Machine-learning estimates, not calculations

beryllium carbide (111)/iron diarsenide (001) stack by ML-predicted r2SCAN+rVV10 => ideal work of separation (W_sep) 1.4 J/m^2
scandium monosilicide (111)/iridium (111) stack by ML-predicted r2SCAN+rVV10 => ideal work of separation (W_sep) 4.4 J/m^2
P4/mbm Ta3B2(100) on Pnma ZrPtGe(001) by ML-predicted r2SCAN+rVV10 => ideal work of separation (W_sep) 3.7 J/m^2
I4/mcm Ta2B(001) on Fm-3m K2O(111) by ML-predicted r2SCAN+rVV10 (remark: this method failed a lab check: work of separation) => ideal work of separation (W_sep) 0.7 J/m^2
palladium ditelluride (0001)/Sc5Si3 (0001) stack by ML-predicted r2SCAN+rVV10 => ideal work of separation (W_sep) 2.4 J/m^2
zirconium (0001)/calcium selenide (100) stack by ML-predicted r2SCAN+rVV10 (remark: this method failed a lab check: work of separation) => ideal work of separation (W_sep) 1.1 J/m^2
bismuth iridate (100)/Ba4As2O (001) stack by ML-predicted r2SCAN+rVV10 (remark: this method failed a lab check: work of separation) => ideal work of separation (W_sep) 2.4 J/m^2
NbIr (110)/silicon disulfide (110) stack by ML-predicted r2SCAN+rVV10 (remark: this method failed a lab check: work of separation) => ideal work of separation (W_sep) 1.2 J/m^2
barium iodide (001)/platinum tetrafluoride (010) stack by ML-predicted r2SCAN+rVV10 => ideal work of separation (W_sep) 1 J/m^2
copper disulfide (100)/rhodium (100) stack by ML-predicted r2SCAN+rVV10 => ideal work of separation (W_sep) 2.8 J/m^2
I4/mcm Zr2Si(101) on I-42d AgGaS2(110) by ML-predicted r2SCAN+rVV10 (remark: this method failed a lab check: work of separation) => ideal work of separation (W_sep) 2.3 J/m^2
niobium triselenide (001)/BaMoO3 (110) stack by ML-predicted r2SCAN+rVV10 => ideal work of separation (W_sep) 0.9 J/m^2